A fitted model's guesses (not first-principles results).

According to ML-r2SCAN+rVV10, Sr4Y2GeTe8 [P-1, No. 2] has a hole mass of 1.60 m₀.

At the ML-r²SCAN level, GaTaO4 (gallium orthotantalate) [Pbcn, No. 60] shows an α_V/3 at room temperature of 4.8 ppm/°C.

According to ML-HSE06, HgCo2O4 [Fd-3m, No. 227] has an estimated energy gap of 2.63 eV.

According to ML-r²SCAN, amorphous Al0.52Te0.25Si0.23O1.74 (remark: a learned potential made the glass) has a static relative permittivity ε_r of 8.6.

According to an ML model of an optimally tuned hybrid with spin-orbit coupling, ordered ZnTe0.25S0.75 [Pmn21, No. 31] has an estimated energy gap of 3.23 eV.

According to ML-r2SCAN+rVV10, Zr6V10Te2S [P-1, No. 2] has a modulus of elasticity in shear of 51 GPa.

According to ML-HSE06, K3Mg2PuS6 [C2/m, No. 12] has an estimated energy gap of 1.81 eV.

At the ML-r²SCAN level, amorphous Y56Ni44 oxide (remark: a learned potential made the glass) shows a static relative permittivity ε_r of 17.1.

According to ML-HSE06, Ta4Pd2PtSe16 [P63/mmc] has an estimated energy gap of 0.00 eV.

According to ML-r²SCAN, Sr3Zr2O7 [I4/mmm, No. 139] has an electronic contribution to the dielectric constant from r2SCAN of 3.99.

According to ML-r2SCAN with hybrid band edges, Al0.5Ca0.5O0.91N0.23 on a 4H-SiC substrate (remark: a learned potential made the glass; this method failed a lab check) has a conduction-edge offset (barrier for electrons) of 0.15 eV.

At the ML-r2SCAN+rVV10 level, amorphous Hf0.61Y0.39OxNy (N/(N+O) = 0.19) (remark: a learned potential made the glass) shows a modulus of elasticity of 134 GPa.

According to ML-r²SCAN, the a-SiO2/a-HfO2 interface with Th–Ta oxide interlayer (cation ratio 75:25) (remark: a learned potential made the glass; this method failed a lab check; the HfO2 is largely crystalline) has a gate threshold voltage shift of -0.331 V.

At the ML-r2SCAN+rVV10 with HSE06 band edges level, MoO2(101) [P42/mnm] on top of CuCrO2(1-102) [R-3m] (remark: this method failed a lab check) shows an E_c − E_F at the interface of 1.56 eV.

At the ML-r²SCAN level, NbN in contact with GaSb(001) shows a specific interface energy γ_i of 0.52 J/m².

According to ML-HSE06, CaCu2SnGeTe4 [P1] has an estimated energy gap of 0.74 eV.